Provenance: each value below was estimated by a machine-learned model emulating the named method, and none was calculated or measured. Some random noise has been added.

Note that the surrogate r²SCAN segregation energy (dopant energy at the best interface site minus that inside the semiconductor) for an extra vanadium atom between lattice sites sitting between the Rh film and the Si(001) surface (remark: an idealized interface) is -2.4 eV.
Method: surrogate HSE; property: association energy (neutral pair from neutral constituents, > 0 is attractive); structure: Bi on Ge's site next to S on Ge's site in diamond-cubic Ge (Fd-3m); value: 1.4 eV.
System: the Zn_i-Al_i associate in tungstenite (WS2) (P63/mmc); functional: surrogate HSE; binding energy (positive if they attract) (between neutral defects): 0.8 eV.
For the segregation energy (energy change on moving the dopant from inside the semiconductor to its most stable interface site) of selenium on the Si sublattice located at the Si(111)/MoNi4 (relaxed from COD 1523776) boundary (remark: an idealized interface), surrogate r²SCAN yields about -2.2 eV.
At the surrogate HSE level, the complex binding energy (neutral defects, energy released on pairing) for the Cr-Bi pair (Cr(i)–Bi(Ge)) in zinc-blende GeSi (an ordered alloy) is about 0.3 eV.
The surrogate HSE value of the binding energy (neutral pair from neutral constituents, positive = bound) for an oxygen vacancy neighboring zirconium incorporated on the strontium sublattice in antiferrodistortive SrTiO3 is about -0.07 eV.
Within surrogate r²SCAN, the segregation energy (negative when the best interface site is more stable than a site inside the semiconductor) for substitutional carbon on the Si site at the interface between amorphous SiO1.22N0.52 and Si(001) (remark: an idealized interface; a learned potential made the glass) comes to -0.4 eV.
The short answer is that the surrogate r²SCAN impurity-modified work of separation for TiN(001) bonded to NiSi2(110) with 6.1 atoms of hydrogen per square nanometre in between (remark: not checked against measurements) is 0.23 J m-2.
The surrogate r²SCAN number for the dopant segregation energy (positive if the dopant prefers the semiconductor interior to every interface site) of the antimony-on-Si substitution sitting between the Cd (hcp) film and the Si(111) surface (remark: an idealized interface) is -1.13 eV.
The surrogate r²SCAN number for the minimum segregation energy (interface minus semiconductor interior, at the most favourable site) of the B_i defect at the interface of Si(111) with an overlayer of ErBi (remark: an idealized interface) is about -2.79 eV.
Going by surrogate r²SCAN, the energy of segregation (dopant at the optimal interface site minus dopant in the semiconductor) for the Y2C/Si(001) interface with an interstitial copper atom (remark: an idealized interface) should be -1.4 eV.
The surrogate HSE number for the complex binding energy for neutral pair from neutral constituents (positive = bound) of a complex of gold at an interstitial site and antimony on a lattice site in silicon (Si) is about 0.54 eV.
We report the surrogate r²SCAN relaxed film-substrate work of separation for a layer of AgMg(110) on a substrate of ScB2(10-11) with oxygen at a coverage of 0.17 ML sandwiched between them (remark: not checked against measurements) as about 1.3 J m-2.
